Estimated by a model fitted to DFT

At the surrogate HSE06 level, the C_O substitutional defect immediately neighbouring a vacant Si site in α-quartz SiO2 (remark: shallow levels aren't counted) shows a ε(+1/0) − E_V of 3.84 eV.
At the estimated HSE06 level, C on the N sublattice directly beside Mn on the Al sublattice in wurtzite AlN (remark: shallow levels aren't counted) shows a -1/-2 thermodynamic level (from VBM) of 3.82 eV.
According to surrogate HSE06, Cu replacing a Si atom paired with F substituting for O in zircon, ZrSiO4 (remark: shallow levels aren't counted) has a transition level above valence band (-1/-2) of 3.37 eV.
At the estimated HSE06 level, the first-neighbour pair formed by substitutional Te on the O site and Ag on the Zr sublattice in monoclinic ZrO2 (remark: shallow levels aren't counted) shows a transition level for +3/+1 relative to the VBM of 1.37 eV.
At the ML-estimated HSE06 level, a complex of the Ti_Cd substitutional defect and substitutional Ag on the Cd site at nearest-neighbour separation in zinc-blende CdTe (remark: shallow levels aren't counted) shows a transition level above valence band (0/-1) of 1.14 eV.
According to ML-HSE06, the nearest-neighbour configuration of the C_O substitutional defect and Zr at a site normally held by Y in bixbyite Y2O3 (remark: shallow levels aren't counted) has a ε(+2/+1) referenced to the valence band edge of 2.83 eV.
According to ML-HSE06, C on N's site next to P on N's site in β-Si3N4 (remark: shallow levels aren't counted) has an energy of the +3/+2 transition above the valence band top of 0.26 eV.
At the surrogate HSE06 level, a nearest-neighbor pair of a Co atom at an interstitial site and substitutional F on the O sublattice in β-Ga2O3 (remark: shallow levels aren't counted) shows a ε(+2/0) referenced to the valence band edge of 4.11 eV.